| crystal | space group | theory | refractive index at 589 nm (along c) |
|---|---|---|---|
| Cd4PSe2Cl | I-42m | ML-r²SCAN+rVV10 shifted to the HSE06 gap | 2.66 |